Surrogate-model predictions (not calculations):

With ML-r²SCAN+rVV10, we obtain for GaK$_2$I$_4$F (space group P$\bar{1}$) a m$_e$*[001] of 0.72 m₀. With ML-r2SCAN, we obtain for RhBeCsF$_6$ (space group Imma) a m$_e$*[001] of 7.2 m₀. With ML-r²SCAN+rVV10, we obtain for GdCsGe$_6$SeS$_{10}$ (space group P$\bar{1}$) a m$_e$*[001] of 1.75 m₀. Calculations on Be3Zn4Ga3GeP9 (space group C2221) with ML-r2SCAN yield a m$_e$*[001] of 0.53 m₀. With ML-r2SCAN, we obtain for BiY$_2$F$_{11}$ (space group Ibam) a m$_e$*[001] of 1.19 m₀. With ML-r²SCAN+rVV10, we obtain for YSr$_3$Na$_3$P$_4$ (space group P6$_3$mc) a m$_e$*[001] of 0.62 m₀. Calculations on Cr$_2$AcCsO$_8$ (space group I$\bar{4}$m2) with ML-r2SCAN yield a m$_e$*[001] of 2.26 m₀. Calculations on MgPb$_2$S$_3$ (space group Pnma) with ML-r²SCAN+rVV10 yield a m$_e$*[001] of 0.52 m₀.